Ca2In/4H-SiC (000-1) Schottky junction by ML-r2SCAN with HSE06 band edges (remark: this method failed a lab check) -> Schottky barrier to the conduction band 2.37 eV
Pd2Si on c-BN(110) by ML-r2SCAN with HSE06 band edges (remark: this method failed a lab check) -> Schottky barrier to the conduction band 2.65 eV
VCoSi on Si(110), with segregated Y by ML-r2SCAN with HSE06 band edges (remark: this method failed a lab check) -> Schottky barrier to the conduction band 0.30 eV
TaRu/β-Ga2O3 (001) Schottky junction by ML-r2SCAN with HSE06 band edges (remark: this method failed a lab check) -> Schottky barrier to the conduction band 0.12 eV
Pd5B2 on SiGe(110) by ML-r2SCAN with HSE06 band edges (remark: this method failed a lab check) -> Schottky barrier to the conduction band 0.74 eV
TaSn2/β-Ga2O3 (001) Schottky junction by ML-r2SCAN with HSE06 band edges (remark: this method failed a lab check) -> Schottky barrier to the conduction band 0.39 eV
ZrW2/InGaAs2 (110) Schottky junction by ML-r2SCAN with HSE06 band edges (remark: this method failed a lab check) -> Schottky barrier to the conduction band -0.16 eV
tungsten diboride/silicon (110) Schottky junction by ML-r2SCAN with HSE06 band edges (remark: this method failed a lab check) -> Schottky barrier to the conduction band 0.50 eV